Surrogate-model predictions

estimated r²SCAN+rVV10 gives MgI2(0001) [P-3m1] on Mg2Sn(111) [Fm-3m] a work of separation of 0.21 J/m².
estimated r²SCAN+rVV10 predicts that Ir2Si(001) [Pnma] on TiC(100) [Fm-3m] has a work of separation of 3.06 J/m².
estimated r²SCAN+rVV10 predicts that CaO(100) [Fm-3m] on BaWO4(001) [I41/a] has a work of separation of 0.53 J/m².
estimated r²SCAN+rVV10 predicts that NiSb(0001) [P63/mmc] on NiGe(101) [Pnma] has a work of separation of 3.22 J/m².
estimated r²SCAN+rVV10 predicts that PtSi(100) [Pnma] on CaCN2(11-20) [R-3m] (remark: this method failed a lab check: work of separation) has a work of separation of 1.39 J/m².
estimated r²SCAN+rVV10 gives Nb3Si2(110) [P4/mbm] on FePt(101) [P4/mmm] a work of separation of 4.22 J/m².
estimated r²SCAN+rVV10 gives ZrH2(112) [I4/mmm] on Pd(111) [Fm-3m] a work of separation of 3.86 J/m².
estimated r²SCAN+rVV10 predicts that VH2(111) [Fm-3m] on LaInO3(110) [Pnma] (remark: this method failed a lab check: work of separation) has a work of separation of 1.34 J/m².